# Estimates from a network trained on simulations for known or invented materials (not first-principles results)

Bi2Pb2S3O11 (P-4) | ML-r²SCAN shifted to the HSE06 gap | α_dir(589 nm) 0.0 per μm